Please note that all values here are machine-learned estimates of the indicated method's results, not actual calculations or measurements. Some random noise has been added.

According to ML-predicted HSE06, the pair binding energy (neutral charge states, negative if unbound) for Si on the Ti sublattice in the first coordination shell of Mn at an interstitial site in tetragonal SrTiO3 equals 0.95 eV.
The entry for a single Cr atom replacing Ga next to Na at a site normally held by Ga in zinc-blende GaP records the ML-predicted HSE06 defect-pair binding energy (all species neutral, positive for attraction) as 1.0 eV.
Using ML-predicted HSE06, we find that the pairwise binding energy for an interstitial C atom as a nearest neighbour of one Sr atom in place of a host Al atom in θ-Al2O3 (remark: all defects neutral) is 3.1 eV.
For the first-neighbour pair formed by the Fe_i defect and a vacancy on the W sublattice in WSe2 (P63/mmc), the ML-predicted HSE06 binding energy (cost of moving the two defects far apart, all species neutral) is 4.0 eV.
ML-predicted HSE06 | Be at a site normally held by Sn in the first coordination shell of an extra B atom between lattice sites in SnO | binding energy (energy released when two neutral defects form a neutral pair) | about 1.0 eV
Question: For the nearest-neighbour pair of a single W adatom and an empty Mo lattice site in monolayer MoSe2, what is the binding energy (separated minus paired, all defects neutral) in ML-predicted HSE06? Answer: 6.72 eV.
When a complex of Sc occupying one Al site and one Cl atom in place of a host N atom at nearest-neighbour separation in AlN (P63mc) (remark: all defects neutral) is treated with ML-predicted HSE06, the defect-defect binding energy is about 1.15 eV.
ML-predicted HSE06 defect binding energy (pair and separate parts all uncharged, positive means bound) for Be occupying one B site next to the Mo interstitial in cubic BN: about 5.26 eV.
This section concerns a pair of adjacent defects in monolayer MoS2 comprising a single Li adatom and an extra Ta atom on the monolayer, whose binding energy (energy released when two neutral defects form a neutral pair) in ML-predicted HSE06 is -0.1 eV.
ML-predicted HSE06 defect-pair binding energy (all species neutral, positive for attraction) for the nearest-neighbour pair of an extra Li atom between lattice sites and substitutional C on the O site in monoclinic ZrO2: 3.1 eV.
Modelling substitutional Li on the Hf site paired with substitutional Mg on the Hf site at nearest-neighbour distance in monoclinic HfO2 (remark: all defects neutral) with ML-predicted HSE06, one finds that the defect-defect binding energy is 0.23 eV.
